non-crystalline Fe0.53Si0.18B0.29 by ML-r2SCAN (remark: a learned potential made the glass; the modulus is about 15% above a fully relaxed glass's) → elastic modulus 205 GPa
SnCoGe (F-43m, no. 216) by ML-r2SCAN → estimated E_g 0.00 eV
Ti7PbO16 (R3, no. 146) by ML-r2SCAN+rVV10 → bulk modulus 195 GPa
BSe (R-3m, no. 166) by ML-r2SCAN and r2SCAN+rVV10 → ε_s 7.1
Ta impurity in Rh at T = 700 K by ML-r2SCAN → free energy of grain boundary segregation -0.18 eV
AuW12Mo6V2 (C2/m, no. 12) by ML-r2SCAN → bulk modulus 288 GPa
non-crystalline SiZrYHfOxNy (Si:Zr:Y:Hf = 32:32:19:17, O:N = 74:26) by ML-r2SCAN (remark: a learned potential made the glass) → static relative permittivity 17.1
CoRb3F6(20-1) surface (C2/m, no. 12), from the bulk band edges by ML-r2SCAN+U → ionization potential 6.01 eV
Al2NiGd(130) surface (Cmcm, no. 63) by ML-r2SCAN → workfunction 3.81 eV
AlGaSe2 (P-1, no. 2) by ML-r2SCAN → high-frequency dielectric constant ε_∞ (r2SCAN) 6.56
non-crystalline Zr0.92Mg0.08O1.92 by ML-r2SCAN (remark: a learned potential made the glass) → static relative permittivity 23.6
non-crystalline Ge0.46Te0.24Se0.3 by ML-r2SCAN with HSE06's shift (remark: a learned potential made the glass; this method failed a lab check) → estimated E_Tauc 0.61 eV